Estimates, from a fitted model

For each compound: ML-estimated bulk modulus [GPa]; ML-estimated highest optical mode frequency [cm⁻¹]; ML-estimated indentation hardness [GPa]; ML-estimated room-temperature thermal conductivity [W m⁻¹ K⁻¹]; ML-estimated formation enthalpy [eV/atom]
H4O6SeSr = 36.3 2451 1.5 1.1 -1.47
Tm2Ru2O7 (thulium ruthenium oxide) = 200 715 15 3.6 -2.52
AlAgGe2S6 = 34.5 500 3.3 0.9 -0.66
Ca0.97Mg0.03O (calcium magnesium oxide) = 113 363 5.8 16 -3.29
Ag3SbO4 = 92 643 2.4 1.6 -0.80
Ca2SnMoO6 (calcium tin molybdenum oxide) = 161 746 10 3.6 -2.60
BaRu2I7Br = 16.8 230 1.3 0.48 -0.73
Na2VSiO5 = 83 1054 5.9 2.7 -2.65
SmAl5Ir intermetallic (No. 123) = 106 375 6.0 34 -0.66
Ge(As3S4)2 = 15.0 416 0.9 1.4 -0.20
V1.8Cr0.2O3 (vanadium chromium oxide) = 198 687 14 4.7 -2.55
Rb0.94Na0.06I (rubidium sodium iodide) = 11.5 96.0 0.11 1.2 -1.69
TlInTe2O6 = 41.7 727 2.8 1.1 -1.28
CaIF = 24.4 343 1.4 2.3 -3.03
Y2Co7 intermetallic = 120 278 4.9 13 -0.19
Ni2Mo3C0.67N0.33 (No. 213) = 333 602 12 9 -0.16
SmTbO3 (samarium terbium oxide) = 150 601 7.4 2.0 -3.82
SrAsRh = 79 255 3.7 12 -0.92
CsN (cesium nitride) = 13.6 1301 1.0 1.2 -0.19
Se0.8Tb0.2 = 40.4 239 1.7 4.3 -1.12
Na6ZnS4 (sodium zinc sulfide) = 33.5 314 1.3 2.4 -1.26
Mg1.98Li0.02Sn0.08Ge0.92 (magnesium lithium tin germanide) = 52 268 4.7 4.2 -0.35
LiZn2Ga3O8 (lithium zinc gallium oxide) = 151 708 9 6.1 -2.12
TiAl2O4 = 190 780 17 7.3 -3.27